Surrogate-model predictions

formula & theory & remark & work of separation W_sep [J m⁻²] \\
\hline
Fm-3m Al(100) on P4/mmm FePt(001) & surrogate r2SCAN+rVV10 & - & 5.6 \\
CuPd(110) coating on Si-ended Mo₅Si₃(110) & surrogate r2SCAN+rVV10 & this method has passed no lab check, and failed one on pairs that react & 3.58 \\
Fe(100) (Im3̄m)/InGaO₃(112̄0) (P6₃/mmc) interface & surrogate r2SCAN+rVV10 & this method failed a lab check: work of separation & 2.08 \\
HfTe₅(021) (Cmcm)/YSi₂(101̄1) (P6/mmm) interface & surrogate r2SCAN+rVV10 & - & 0.86 \\
BaPd(010) (Cmcm)/NbGa₃(001) (I4/mmm) interface & surrogate r2SCAN+rVV10 & - & 1.31 \\
Im-3m W(110) on P63/mmc NiSb(10-10) & surrogate r2SCAN+rVV10 & - & 2.87 \\
MoP(101̄0) (P6̄m2)/Ni₃C(101̄4) (R3̄c) interface & surrogate r2SCAN+rVV10 & - & 3.99 \\
InNbO₄(010) (P2/c)/BaTe(100) (Fm3̄m) interface & surrogate r2SCAN+rVV10 & - & 1.25 \\
LaCuO₂(011̄2) (R3̄m)/GeSe(100) (Pnma) interface & surrogate r2SCAN+rVV10 & - & 0.61 \\
Cmcm TiSi2(010) on Pmn21 TaIrTe4(001) & surrogate r2SCAN+rVV10 & - & 1.17 \\
Pm-3m TiRu(100) on Pnma NiSi(111) & surrogate r2SCAN+rVV10 & - & 4.6 \\
Y₂C(101̄4) (R3̄m)/HfO₂(001) (P4₂/nmc) interface & surrogate r2SCAN+rVV10 & this method failed a lab check: work of separation & 1.96 \\
Nb₂₁S₈(110) (I4/m)/GeO₂(101̄0) (P3₁21) interface & surrogate r2SCAN+rVV10 & this method failed a lab check: work of separation & 3.78 \\
IrO₂(110) (P4₂/mnm)/VB(010) (Cmcm) interface & surrogate r2SCAN+rVV10 & - & 4.63 \\
Sc₂Se₃(001) (Fddd)/CdF₂(111) (Fm3̄m) interface & surrogate r2SCAN+rVV10 & - & 0.93 \\
TlInS₂(0001) (P6₃/mmc)/InVO₄(010) (Cmcm) interface & surrogate r2SCAN+rVV10 & - & 0.48 \\
I4/mcm Pt3Ge(112) on P21/m TiS3(10-1) & surrogate r2SCAN+rVV10 & this method failed a lab check: work of separation & 1.28 \\
NbN(101̄0) (P6̄m2)/Ba₂BiSbO₆(112̄0) (R3̄) interface & surrogate r2SCAN+rVV10 & this method failed a lab check: work of separation & 1 \\
Zr₃AlN(010) (Cmcm)/V₃S(110) (I4̄2m) interface & surrogate r2SCAN+rVV10 & - & 3.43 \\
Pb(111) on KCl(001) (rock salt structure) & surrogate r2SCAN+rVV10 & this method failed a lab check: a work of adhesion's change between two substrates & 0.23 \\
Fm-3m BaS(100) on P63/mmc SrAgP(10-12) & surrogate r2SCAN+rVV10 & - & 0.76 \\
Pm-3m TbZn(110) on P-3m1 SrMg2N2(0001) & surrogate r2SCAN+rVV10 & this method failed a lab check: work of separation & 1.48 \\
Ti₂AlC(0001) (P6₃/mmc)/RuAs₂(001) (Pnnm) interface & surrogate r2SCAN+rVV10 & this method failed a lab check: work of separation & 4.55 \\
ScGe₂(010) (Cmcm)/Rh(100) (Fm3̄m) interface & surrogate r2SCAN+rVV10 & - & 4.98 \\
Ni₃Sn₄(001) (C2/m)/CuS₂(100) (Pa3̄) interface & surrogate r2SCAN+rVV10 & - & 1.23 \\
Mo₂B(101) (I4/mcm)/Li(110) (Im3̄m) interface & surrogate r2SCAN+rVV10 & - & 2.35 \\
NiAl(110) coating on Sn-ended SrSnO₃(010) & surrogate r2SCAN+rVV10 & this method failed a lab check: a work of adhesion's change between two substrates & 2.03 \\
Fm-3m Li2S(110) on P31c Si3N4(10-10) & surrogate r2SCAN+rVV10 & - & 1.85 \\
Fd-3m PrMg2(100) on Pm-3m MgAg(100) & surrogate r2SCAN+rVV10 & - & 2.05 \\
Co₂MnSi(110) (Fm3̄m)/Nb₂AlC(101̄0) (P6₃/mmc) interface & surrogate r2SCAN+rVV10 & - & 2.66 \\
Li₃TaO₄(001) (C2/c)/MgAl₂O₄(100) (Fd3̄m) interface & surrogate r2SCAN+rVV10 & - & 1.6 \\
HfH₂(112) (I4/mmm)/SiC(110) (F4̄3m) interface & surrogate r2SCAN+rVV10 & this method failed a lab check: work of separation & 2.54 \\